1. Lu2AgSbPbF14 (R-3m, rhombohedral): ML-r2SCAN static dielectric constant 13
2. S3RuO8 (P-1, triclinic): ML-r2SCAN+D4 static dielectric constant 6.4
3. Rb2CsO3 (P-1, triclinic): ML-r2SCANh static dielectric constant 8
4. AlGaHgGeAs4 (Pc, monoclinic): ML-r2SCAN static dielectric constant 16
5. ZnSnB2P4 (I-4, tetragonal): ML-HSEsol static dielectric constant 11
6. Ag3GaSnO5 (P-1): ML-r2SCAN static dielectric constant 11
7. Y2BaS4 (Pnma, orthorhombic): ML-r2SCAN and r2SCAN+rVV10 static dielectric constant 14
8. TiZnBaF7 (P21/c, monoclinic): ML-r2SCAN+U and HSE06 static dielectric constant 10
9. KBaAsO4 (Pnma): ML-r2SCAN static dielectric constant 11
10. Fe2Sr2O5 (C2/m, monoclinic): ML-r2SCAN static dielectric constant 17
11. InGeNbO6 (P42nm, tetragonal): ML-r2SCAN static dielectric constant 24
12. La3CdCuTeRuSe8 (P63, hexagonal): ML-r2SCAN and r2SCAN+rVV10 static dielectric constant 21
13. Ba6ThO8 (Fm-3m): ML-r2SCAN static dielectric constant 26
14. Bi2FeEr4S6O4 (P63mc, hexagonal): ML-r2SCAN and HSE06 static dielectric constant 29
15. MgCaSrP2 (Cmc21, orthorhombic): ML-r2SCAN and r2SCAN+rVV10 static dielectric constant 14
16. GaAgBa2O4 (P4/mmm, tetragonal): ML-r2SCAN static dielectric constant 17
17. TiLa2O5 (Cmc21, orthorhombic): ML-r2SCAN+rVV10 static dielectric constant 19
18. Sc5Sr6AsO16 (I41/a, tetragonal): ML-r2SCAN static dielectric constant 26
19. AuC3O3 (Fddd, orthorhombic): ML-r2SCAN static dielectric constant 5.8
20. Sr7BaTe4Se4 (R-3m, rhombohedral): ML-r2SCAN and r2SCAN+rVV10 static dielectric constant 10
21. Zr4SrBa3O12 (P42/nmc, tetragonal): ML-r2SCAN static dielectric constant 57
22. KSiGe2P3 (Cmc21, orthorhombic): ML-HSEsol static dielectric constant 10
23. K2NaAlAs2 (Ibam): ML-r2SCAN and r2SCAN+rVV10 static dielectric constant 10
24. ScAgS2 (P-3m1, trigonal): ML-r2SCAN static dielectric constant 24
25. NaF (R-3m): ML-r2SCAN0 static dielectric constant 5.4
26. Cu3Sr4Ba2Te3O18 (I4/mmm, tetragonal): ML-r2SCAN and HSE06 static dielectric constant 18
27. BeSiAs2 (I-42d, tetragonal): ML-r2SCANh static dielectric constant 10
28. ScCO3F (P-62m, hexagonal): ML-r2SCAN static dielectric constant 11
29. Bi3BS6 (Cmc21): ML-r2SCAN and r2SCAN+rVV10 static dielectric constant 58
30. Co3Al2LuS9 (Pnma, orthorhombic): ML-r2SCAN and r2SCAN+rVV10 static dielectric constant 14
31. Sn2ZnMn5Ba4O16 (Pbcn, orthorhombic): ML-r2SCAN, with HSE06's ε∞ static dielectric constant 16
32. Cr3Gd3CsO14 (Pnna, orthorhombic): ML-r2SCAN static dielectric constant 10